Within ML-r2SCAN+rVV10, a ScAlN$_2$(010) [wurtzite (10-10)]/SrCO$_3$(001) junction, lattice match 2 is found to have an interface dipole of 1.8 eV.
Within ML-r2SCAN+rVV10, Cmc21 Sr2Nb2O7(010) on P63/mmc Li3P(0001) is found to have an interface dipole of 0.6 eV.
a RbLaSe$_2$(10$\bar{1}$4)/HoNiSb(110) junction was studied in ML-r2SCAN+rVV10, where its interface dipole equals -1.0 eV.
a GaSb(110)/rhombohedral MoS$_2$(0001) junction was studied in ML-r2SCAN+rVV10, where its interface dipole equals -0.3 eV.
Within ML-r2SCAN+rVV10, a ScPt(110)/PdSe$_2$(001) junction is found to have an interface dipole of -1.1 eV.
I-42m Cu2ZnGeSe4(101) on Fm-3m Xe(111) was studied in ML-r2SCAN+rVV10, where its interface dipole equals 0.2 eV.
Cmc21 K2S3(010) on Fd-3m Si(111) was studied in ML-r2SCAN+rVV10, where its interface dipole equals -2.1 eV.
Within ML-r2SCAN+rVV10, a KLaO$_2$(10$\bar{1}$4)/CaSc$_2$O$_4$(001) junction is found to have an interface dipole of -1.8 eV.
Within ML-r2SCAN+rVV10, P63/mmc Tl(10-11) on Fm-3m Cs2SnCl6(100), fit 4 is found to have an interface dipole of 0.4 eV.
Fm-3m Au(111) on Fd-3m ZnCr2O4(111) was studied in ML-r2SCAN+rVV10, where its interface dipole equals 0.4 eV.
Within ML-r2SCAN+rVV10, a δ-NbN(100)/Cu$_3$TaS$_4$(100) junction is found to have an interface dipole of -0.2 eV.
Within ML-r2SCAN+rVV10, a c-BN(110)/InSb(110) junction is found to have an interface dipole of 0.7 eV.
a rhombohedral Ga$_2$O$_3$(01$\bar{1}$2)/tetragonal ZrO$_2$(001) junction was studied in ML-r2SCAN+rVV10, where its interface dipole equals -0.5 eV.
Fm-3m KBr(100) on R-3c In2O3(0001) was studied in ML-r2SCAN+rVV10, where its interface dipole equals -0.7 eV.
a ZrSiO$_4$(100)/TlInSe$_2$(100) junction was studied in ML-r2SCAN+rVV10, where its interface dipole equals 0.1 eV.
Within ML-r2SCAN+rVV10, a TiN(100)/GaSb(110) junction is found to have an interface dipole of -1.6 eV.
Within ML-r2SCAN+rVV10, a TeO$_2$(101)/SrS(100) junction is found to have an interface dipole of 0.5 eV.
Within ML-r2SCAN+rVV10, an Au(110)/ScAlO$_3$(001) junction, lattice match 4 is found to have an interface dipole of 0.3 eV.
Within ML-r2SCAN+rVV10, a K$_2$S(110)/SnSe(111) (Cmcm) junction is found to have an interface dipole of -1.9 eV.
Within ML-r2SCAN+rVV10, Fm-3m Rb2PbCl6(110) on I41/amd ZrSiO4(110) is found to have an interface dipole of -1.0 eV.
a Bi$_2$MoO$_6$(110)/rhombohedral Al$_2$O$_3$(01$\bar{1}$2) junction was studied in ML-r2SCAN+rVV10, where its interface dipole equals -0.7 eV.
a KNdS$_2$(10$\bar{1}$4)/CuInSe$_2$(110) junction was studied in ML-r2SCAN+rVV10, where its interface dipole equals -1.4 eV.
Within ML-r2SCAN+rVV10, a CaS(100)/Ta$_2$O$_5$(110) junction is found to have an interface dipole of -0.4 eV.
Within ML-r2SCAN+rVV10, a WTe$_2$(001)/Ge(110) junction, lattice match 2 is found to have an interface dipole of -0.1 eV.